At the ML-r2SCAN+rVV10 level, non-crystalline titanium lanthanum tantalum oxide (Ti$_{0.45}$La$_{0.37}$Ta$_{0.18}$O$_{1.905}$) (remark: a learned potential made the glass) shows an E-modulus of 97 GPa.
At the ML-r2SCAN+rVV10 with HSE06 band edges level, a ZnF$_2$ (100) (P4$_2$/mnm)/AlGaN$_2$ (100) (Pmc2$_1$) [wurtzite (11-20)] heterostructure shows a valence band offset (film relative to the substrate) of -2.3 eV.
At the ML-r2SCAN with HSE06's shift level, amorphous Ta58Ti24Al12Co6 oxide (remark: a learned potential made the glass; this method failed a lab check) shows a predicted Tauc gap of 4.4 eV.
At the ML-r2SCAN, quasi-harmonic to first order level, RaGeF$_6$ in R-3 shows an average linear CTE at room temperature (r2SCAN) of 23 ×10⁻⁶ K⁻¹.
At the ML-r2SCAN+rVV10 level, CuZn(110) on PdSi(111) (MnP structure) (remark: this method failed a lab check) shows a work of separation (WoS) of 2.6 J/m2.
According to ML-r²SCAN, a dilute Ga solute in Zn in P63/mmc has a ΔH$_{sol}$ (elemental solute reference) of 0.2 eV.
At the ML-r2SCAN+rVV10 level, Zn$_3$Co$_2$ in I4/mmm shows an E$_{form}$ of 0.0 eV per atom.
According to ML-r2SCAN+rVV10, the Ag (001)–C-terminated Ti$_3$AlC (111) interface (remark: this method failed a lab check) has a work of separation (WoS) of 2.4 J/m2.
According to ML-r²SCAN, the Zr$_3$Nd$_2$N$_3$(100) surface in C2/m has a work function Φ of 3.2 eV.
At the ML-HSE level, Cs2MgMnS4 in Fddd shows a predicted band gap of 0.7 eV.
According to ML-r²SCAN, SrSm2O4 in Pnma (at 300 K) has a lattice thermal conductivity κ$_l$ in the absence of isotopic disorder of 2.7 W/m·K.
At the ML-DD-RSH-CAM level, O vacancy in Mo2SeO3 in P3m1 (remark: further charges may be stable) shows a (0/-1) acceptor level above the valence band of 1.1 eV.
At the ML-r2SCAN+rVV10 level, the V (110)–WSi$_2$ (110) interface (remark: this method failed a lab check) shows a work of separation (WoS) of 5.1 J/m2.
According to ML-RPBE, the InZnBa$_4$(115) surface in P4/mmm has a CO adsorption energy (RPBE) of -0.8 eV.
According to ML-r2SCAN+rVV10 with HSE06 band edges, CdTe (110) (F-43m) with a TiN (100) (Fm-3m) overlayer (remark: this method failed a lab check) has an n-SBH of 0.2 eV.
According to ML-r²SCAN, LaSr$_3$H$_9$ in Pmma has an electron band mass of 0.9 m₀.